Predictions of a model fitted to DFT for real and hypothetical materials (not simulated directly).

Calculations on amorphous Al58B22Ca20 oxide with ML-r²SCAN with HSE06's shift (remark: a learned potential made the glass; this method failed a lab check) yield an estimated optical band gap (Tauc) of 6.0 eV.

With ML-r²SCAN with HSE06's shift, we obtain for amorphous Hf81Si17La2 oxide (remark: a learned potential made the glass; this method failed a lab check) an estimated optical band gap (Tauc) of 5.6 eV.

Calculations on glassy Hf₀.₃₁P₀.₂₉Si₀.₂₅Zr₀.₁₅OxNy (N/(N+O) = 0.49) with ML-r²SCAN with HSE06's shift (remark: a learned potential made the glass; this method failed a lab check) yield an estimated optical band gap (Tauc) of 3.7 eV.

Calculations on glassy SiO₂-La₂O₃ (25.8 mol% La₂O₃, balance SiO₂) with ML-r²SCAN with HSE06's shift (remark: a learned potential made the glass; this method failed a lab check) yield an estimated optical band gap (Tauc) of 6.4 eV.

With ML-r²SCAN with HSE06's shift, we obtain for glassy Si₀.₆₂Zr₀.₁₄Ca₀.₁₃Al₀.₁₁OxNy (N/(N+O) = 0.28) (remark: a learned potential made the glass; this method failed a lab check) an estimated optical band gap (Tauc) of 4.3 eV.

With ML-r²SCAN with HSE06's shift, we obtain for glassy Ga₁₅Ge₂₀S₁₈Ta₄₇ (remark: a learned potential made the glass; this method failed a lab check) an estimated optical band gap (Tauc) of 2.4 eV.

Calculations on glassy As₂₆S₁₂Sb₄₈Te₁₄ with ML-r²SCAN with HSE06's shift (remark: a learned potential made the glass; this method failed a lab check) yield an estimated optical band gap (Tauc) of 0.4 eV.

Calculations on glassy B₂O₃-SiO₂-P₂O₅ (43.8 mol% SiO₂ and 5.5 mol% P₂O₅, balance B₂O₃) with ML-r²SCAN with HSE06's shift (remark: a learned potential made the glass; this method failed a lab check) yield an estimated optical band gap (Tauc) of 8.0 eV.